1. a-SiC₂.₃₃₃ (density 2.391 g/cm³): ML-r²SCAN+rVV10 (remark: a learned potential made the glass) tensile modulus 200 GPa
2. In0.875Ga0.125As/In0.9375Al0.0625As0.5P0.5 on GaAs(001): ML-HSE06 + SOC (remark: this method failed a lab check) barrier height for holes going from In₀.₈₇₅Ga₀.₁₂₅As to In₀.₉₃₇₅Al₀.₀₆₂₅As₀.₅P₀.₅ 0.30 eV
3. La2O3 in P-421c, Cl on O's site: ML-r²SCAN with HSE06 band edges (remark: further charges may be stable) (0/+) level relative to the valence band maximum 4.46 eV
4. SrScMn₈V₂ intermetallic in #143: ML-r2SCAN meta-GGA plasma frequency ωp 1.41 eV
5. amorphous Lu43Si34Y23 oxynitride with 8% N: ML-r²SCAN+rVV10 (remark: a learned potential made the glass) per-atom formation energy -3.36 eV/atom
6. BaAgScSe3 in P21/m, Mg on Sc's site: ML-r²SCAN+rVV10 with HSE06 band edges (remark: further charges may be stable) (0/+) level relative to the valence band maximum 0.01 eV
7. a-InTeSe (atomic ratio In:Te:Se = 11:39:50): ML-r²SCAN with HSE06's shift (remark: a learned potential made the glass; this method failed a lab check) predicted Tauc-plot optical bandgap 0.75 eV
8. Al₂O₃–Ti₃Cu interface: ML-r2SCAN meta-GGA (remark: a learned potential made the glass; this method failed a lab check) effective gate work function φm,eff 3.76 eV